Values estimated by a neural network:

formula, space group, case, method, remark, result
LiMnMoO4F, "P-1, triclinic", -, ML-r2SCAN, -, bulk modulus 54 GPa
C12H6N4O2Ni, "Pc, monoclinic", -, ML-r²SCAN+rVV10, -, effective mass of electrons 4.0 m0
CuFeO3, Pnma, "neutral Cu vacancy, Cu-rich", ML-r2SCAN, -, formation energy E_f 3.65 eV
Cs2PuInPbBr7F2, "C2, monoclinic", -, ML-r²SCAN+rVV10, -, estimated band gap E_g 0.73 eV
cubic SrF2 (110) deposited on fluorite-type HgF2 (110), -, -, ML-r²SCAN+rVV10 with HSE06 band edges, -, valence band offset (SrF2 relative to HgF2) -1.43 eV
silver tin bromide (Ag4SnBr6), "R-3c, rhombohedral", -, ML-r2SCAN, -, estimated band gap E_g 2.06 eV
film of TiSi2 (021) [Cmcm] on emplectite BiCuS2 (100), -, -, ML-r²SCAN+rVV10 with HSE06 band edges, this method failed a lab check, electron barrier height 0.35 eV
intermetallic Ni5InSc2, "I4/mcm, tetragonal", -, ML-r2SCAN, -, E_f -0.37 eV/atom
Mg4Zr3Sc6Zn48Ir4, "Pca2_1, orthorhombic", (100)-oriented surface, ML-r2SCAN, -, work function Φ 4.19 eV
intermetallic LaTl3, "Pm-3m, cubic", -, ML-r2SCAN, -, estimated band gap E_g 0.00 eV
Ba6CaZr(BO3)6, "C2/m, monoclinic", -, ML-r2SCAN, -, effective mass of electrons 3.5 m0
Hf3Y/amorphous ZrO2 stack, -, -, ML-r2SCAN, a learned potential made the glass, unrelaxed work of separation 4.30 J/m²
YAgAu2Zn2, P-3m1, -, ML-r2SCAN, -, estimated band gap E_g 0.00 eV
"non-crystalline MgGeOxNy (Mg:Ge = 50:50, O:N = 91:9)", -, -, an ML model of a learned potential, -, specific mass 3.51 g/cc
C12H10N2O3, P-1, -, ML-HSE06, -, estimated band gap E_g 3.05 eV
MgCaZnAs2, P21/m, -, ML-r2SCAN, -, E_f -0.92 eV/atom